| Formula | Symmetry | System | Theory | Remark | Acceptor ionization energy (0/-) [eV] |
|---|---|---|---|---|---|
| As1 O3 Rh1 | Pnma | point defect As_O | ML-r2SCAN with HSE06 band edges | further charges may be stable | 1.3 |
| Ag2 Ba1 Cr1 S4 | I222 | point defect S_Ag | ML-r2SCAN with HSE06 band edges | further charges may be stable | 0.1 |